Estimates, from a fitted model

ML-estimated bandgap [electronvolts]
AgNaTe: 1.2
InNd3Ba2Te3Se5: 1.8
AuRh2NdO6: 1.1
Al6SbP5 (#216): 1.9
ZnCd0.1Cu1.95Sn0.96Se4 (#82): 1.0
Cs3As9Te4O32: 3.9
CuNi0.96Ti0.04C4Sb4: 1.1
SnK4Cl6: 4.2
Sn3Ca3Cs6Sb8: 0.60
H5SnC2SIN6 (#14): 2.9
Pb2Ga6Se7S4: 2.3
Cr0.2Fe0.8NbO4: 1.9
Sn4Zn7K12Se21: 2.2
NiFeO2: 2.5
AgLuSe0.04S1.96: 2.5
Na0.5Ge0.99Si0.01Pb1.75O4: 3.4
B0.9Al0.1: 1.8
KIn0.8Lu0.2S2: 3.1
Cs0.7Rb0.3Cl: 8.0
Zn3Nd2Na2S7: 2.9
Rb2Ge2Pt: 0.79
NaSc0.9La0.1Te2: 1.4
CoCs2S10: 1.9
Ba3Sb6SnSe13: 1.1
DySi2H7Pd: 2.4
In5C3Sb: 0.72
MoS0.1Se1.9: 1.5
FeBiMo3O9: 0.9
Ag2WO3.6H0.4: 2.6
TaGdRbTe8: 0.56
Ce3GaO6: 2.8
BaKP: 1.3